Surrogate-model predictions

With estimated HSE06, we obtain for a nearest-neighbor pair of C replacing a Te atom and Ag on the Cd site in zinc-blende CdTe (remark: shallow levels aren't counted) a thermodynamic +1/-1 level above the valence band of 0.27 eV.

Calculations on the +2 state of mobile interstitial Zr in LaAlO3 (rhombohedral) with estimated r2SCAN yield a rate-limiting migration barrier of 2.2 eV.

With ML-predicted HSE06, we obtain for the Si_Be-Zr_Be pair in α-BeO an energy lowering upon pairing, Si_Be(0) + Zr_Be(+1) → Si_Be–Zr_Be(+1) of 1.35 eV.

With ML-HSE06, we obtain for a Si vacancy beside substitutional Sn on the Zr sublattice in ZrSiO4 (I41/amd) a binding energy in the neutral charge state of 0.32 eV.

Calculations on interstitial C next to a single Fe interstitial in silicon with estimated HSE06 yield a binding energy (attraction positive) for C_i(-1) + Fe_i(0) → C_i–Fe_i(-1) of 1.47 eV.

With surrogate HSE06, we obtain for N_P + V_P complex in the +1 charge state in GaP (zinc-blende) an energy barrier for diffusion (excluding formation) of 2.84 eV.

With ML-predicted HSE06, we obtain for interstitial Cu beside Ta substituting for Hf in monoclinic HfO2 a binding energy (positive if they attract) (Fermi level at the host's own trapped hole's level) of -0.83 eV.

Calculations on Co_int in charge state +3 in rock-salt MgO with ML-r2SCAN yield a migration barrier of 0.9 eV.

With estimated HSE06, we obtain for the nearest-neighbour configuration of the O_N substitutional defect and an interstitial Ga atom in wurtzite GaN (remark: shallow levels aren't counted) a E_C − ε(+2/+1) of 0.7 eV.

With ML-estimated HSE06, we obtain for the Al-on-Hf substitution adjacent to Sn at a site normally held by Si in hafnon, HfSiO4 a binding energy (positive if they attract) (Fermi level at the conduction band's bottom) of -0.06 eV.

Calculations on the nearest-neighbour pair of Zn substituting for Ti and In substituting for Ti in anatase TiO2 (I41/amd) with ML-predicted HSE06 (remark: shallow levels aren't counted) yield a 0/-1 thermodynamic level (from VBM) of 1.01 eV.

Calculations on a Mg_Si substitution beside a Br atom occupying a N site in beta-Si3N4 (P63/m) with estimated HSE06 yield a binding energy with the Fermi level at the conduction band's bottom of -0.38 eV.

With ML-HSE06, we obtain for C substituting for O next to a single Cl atom replacing O in hexagonal La2O3 a neutral complex dissociation energy of 2.32 eV.

With ML-estimated HSE06, we obtain for Cu on W's site next to P on S's site in bulk 2H-WS2 (remark: shallow levels aren't counted) a transition level above valence band (0/-1) of 0.34 eV.

With ML-estimated HSE06, we obtain for the P_Si-C_i pair in α-quartz SiO2 a reaction energy gain for P_Si(+1) + C_i(-1) → P_Si–C_i(0) of 2.3 eV.

With estimated HSE06, we obtain for the nearest-neighbour pair of interstitial Ni and one O atom in an interstitial position in 4H-SiC a neutral binding energy of 1.17 eV.

With estimated HSE06, we obtain for B on Mo's site next to interstitial Cl in 2H-MoS2 (P63/mmc) a neutral complex dissociation energy of 2.21 eV.

Calculations on an extra Li atom between lattice sites in the first coordination shell of O occupying one N site in wurtzite AlN with surrogate HSE06 yield a binding energy at E_F = the valence band's top of -0.7 eV.

Calculations on an extra, interstitial hydrogen atom beside a Cl_i interstitial in β-Ga2O3 with estimated HSE06 yield a binding energy for Cl_i(+1) + H_i(+1) → Cl_i–H_i(+2) of -0.03 eV.

With estimated HSE06, we obtain for Mg on Ga's site next to interstitial Cr in InGaZnO4 (P2/m) (an ordered alloy) (remark: shallow levels aren't counted) a ε(+2/+1) measured down from the conduction band edge of 1.28 eV.

With estimated HSE06, we obtain for a nearest-neighbor pair of interstitial Ni and a Na atom at an interstitial site in diamond a binding energy (positive if they attract) (Na_i(+1) + Ni_i(+1) → Na_i–Ni_i(+2)) of -0.88 eV.

Calculations on Ga on the Ge site next to a P atom occupying a Ge site in zinc-blende SiGe (an ordered alloy) with estimated HSE06 yield a binding energy (positive if they attract) (between neutral defects) of 1.44 eV.

With estimated HSE06, we obtain for an extra, interstitial Cr atom next to an extra, interstitial N atom in monoclinic ZrO2 a charge-conserving binding energy for Cr_i(+2) + N_i(0) → Cr_i–N_i(+2) of 1.03 eV.

With ML-estimated HSE06, we obtain for the Cl_F-O_F pair in cubic CaF2 an association energy for Cl_F(+2) + O_F(+1) → Cl_F–O_F(+3) of 0.65 eV.